compound	space group	case	functional	remark	result
GeSe3S	Pbcm, #57	Se vacancy, under the most favorable growth conditions for the defect	ML-r2SCAN+rVV10 with HSE06 band edges	further charges may be stable	formation energy (E_F = E_g/2) 0.74 eV
Sn2Ca5N6	C2/c, #15	Mn on the Sn site	an ML model of the study of a defect (r2SCAN, against HSE06's band edges)	further charges may be stable	defect formation energy E_f (E_F at midgap, most favorable chemical potentials) 0.48 eV
RuP3	P-1, #2	H interstitial, under the most favorable growth conditions for the defect	ML-r2SCAN with HSE06 band edges	further charges may be stable	formation energy (E_F = E_g/2) 1.46 eV
ScCuSe2	R3m, #160	Mg on the Cu site, under the most favorable growth conditions for the defect	ML-r2SCAN with HSE06 band edges	further charges may be stable	formation energy (E_F = E_g/2) 0.90 eV
alpha-BiAsO4	-	H on the O site, under the most favorable growth conditions for the defect	ML-r2SCAN with HSE06 band edges	further charges may be stable	formation energy (E_F = E_g/2) 0.84 eV
BeO	P63mc, #186	H interstitial	an ML model of the study of a defect (r2SCAN, against HSE06's band edges)	further charges may be stable	defect formation energy E_f (E_F at midgap, most favorable chemical potentials) 3.81 eV
MgCd2Te3	Cc	Cd on Te's site, in the growth that favours it most	ML-r2SCAN+rVV10 with HSE06 band edges	further charges may be stable	formation energy (E_F = E_g/2) 2.33 eV
Be3ZnSe4	I-42m, #121	Li on the Zn site	an ML model of the study of a defect (r2SCAN+rVV10, against HSE06's band edges, with one trapped carrier's self-interaction removed)	further charges may be stable	defect formation energy E_f (E_F at midgap, most favorable chemical potentials) -0.34 eV
Ti2Ca3O7	Fmm2, #42	Nb on the Ti site, under the most favorable growth conditions for the defect	ML-r2SCAN with HSE06 band edges	further charges may be stable	formation energy (E_F = E_g/2) -0.91 eV
Zn2BeMgSe4	I-42m, #121	Li interstitial, under the most favorable growth conditions for the defect	ML-r2SCAN+rVV10 with HSE06 band edges	further charges may be stable	formation energy (E_F = E_g/2) 0.49 eV
BaSeP2O8	C2/c, #15	C on the P site	an ML model of the study of a defect (r2SCAN, against HSE06's band edges)	further charges may be stable	defect formation energy E_f (E_F at midgap, most favorable chemical potentials) 1.81 eV
CuAg3S2	R-3m, #166	S vacancy, under the most favorable growth conditions for the defect	ML-r2SCAN+rVV10 with HSE06 band edges	further charges may be stable	formation energy (E_F = E_g/2) 1.55 eV
MoWS4	Cmm2, #35	Mo vacancy, under the most favorable growth conditions for the defect	ML-r2SCAN+rVV10 with HSE06 band edges	further charges may be stable	formation energy (E_F = E_g/2) 3.73 eV
chalcopyrite SnMgSb2	-	Sb vacancy, under the most favorable growth conditions for the defect	ML-r2SCAN+rVV10 with HSE06 band edges	further charges may be stable	formation energy (E_F = E_g/2) 1.69 eV
W2Ba3O9	R-3c, #167	Pr on the Ba site, under the most favorable growth conditions for the defect	ML-r2SCAN with HSE06 band edges	further charges may be stable	formation energy (E_F = E_g/2) -0.10 eV
ZrSrSe3	R-3c, #167	Zr-on-Sr antisite defect, under the most favorable growth conditions for the defect	ML-r2SCAN with HSE06 band edges	further charges may be stable	formation energy (E_F = E_g/2) -0.41 eV
MgDy2S4	Pbam, #55	Li on the Mg site, under the most favorable growth conditions for the defect	ML-r2SCAN+rVV10 with HSE06 band edges	further charges may be stable	formation energy (E_F = E_g/2) 0.30 eV
ZnB2Se4	I-4	Si on B's site	an ML model of the study of a defect (r2SCAN+rVV10, against HSE06's band edges)	further charges may be stable	defect formation energy E_f (E_F at midgap, most favorable chemical potentials) 1.39 eV
Pt3Ta2S8	Pbam, #55	S self-interstitial, under the most favorable growth conditions for the defect	ML-r2SCAN with HSE06 band edges	further charges may be stable	formation energy (E_F = E_g/2) 1.36 eV
orthorhombic TaBiO4	-	Mg on the Bi site	an ML model of the study of a defect (r2SCAN, against HSE06's band edges)	further charges may be stable	defect formation energy E_f (E_F at midgap, most favorable chemical potentials) 1.05 eV
MoSeS	P-3m1, #164	Nb on the Mo site, under the most favorable growth conditions for the defect	ML-r2SCAN+rVV10 with HSE06 band edges	further charges may be stable	formation energy (E_F = E_g/2) -0.33 eV
SnBe2SiAs4	I-4, #82	Y on the Sn site, under the most favorable growth conditions for the defect	ML-r2SCAN with HSE06 band edges	further charges may be stable	formation energy (E_F = E_g/2) 2.13 eV
Sn2OF5	C2/m, #12	H interstitial	an ML model of the study of a defect (r2SCAN, against HSE06's band edges, with one trapped carrier's self-interaction removed)	further charges may be stable	defect formation energy E_f (E_F at midgap, most favorable chemical potentials) 0.35 eV
As2SeTe2	P4mm, #99	Se-on-As antisite defect, under the most favorable growth conditions for the defect	ML-r2SCAN+rVV10 with HSE06 band edges	further charges may be stable	formation energy (E_F = E_g/2) 0.77 eV
Sr3Ga3SbSi2O14	P321	interstitial Cl	an ML model of the study of a defect (r2SCAN, against HSE06's band edges)	further charges may be stable	defect formation energy E_f (E_F at midgap, most favorable chemical potentials) 3.57 eV
BiSbTe3	R3m, #160	H interstitial	an ML model of the study of a defect (r2SCAN+rVV10, against HSE06's band edges)	further charges may be stable	defect formation energy E_f (E_F at midgap, most favorable chemical potentials) 1.59 eV
CuLaS2	P21/c, #14	Mg on the La site, under the most favorable growth conditions for the defect	ML-r2SCAN with HSE06 band edges	further charges may be stable	formation energy (E_F = E_g/2) 0.78 eV
MgS	Fm-3m, #225	Mg-on-S antisite defect, under the most favorable growth conditions for the defect	ML-r2SCAN+rVV10 with HSE06 band edges	further charges may be stable	formation energy (E_F = E_g/2) 2.24 eV
CrHf3Rb7Te11	Cmce, #64	H interstitial	an ML model of the study of a defect (r2SCAN+rVV10, against HSE06's band edges)	further charges may be stable	defect formation energy E_f (E_F at midgap, most favorable chemical potentials) 1.44 eV
NdLaO3	I4/mcm	interstitial H	an ML model of the study of a defect (r2SCAN, against HSE06's band edges, with one trapped carrier's self-interaction removed)	further charges may be stable	defect formation energy E_f (E_F at midgap, most favorable chemical potentials) 0.62 eV
SiS2	Ibam, #72	Y on the Si site, under the most favorable growth conditions for the defect	ML-r2SCAN+rVV10 with HSE06 band edges	further charges may be stable	formation energy (E_F = E_g/2) 2.32 eV
Ca3Cu2Zn2As4	P-3m1	interstitial H, in the growth that favours it most	ML-r2SCAN with HSE06 band edges	further charges may be stable	formation energy (E_F = E_g/2) 0.70 eV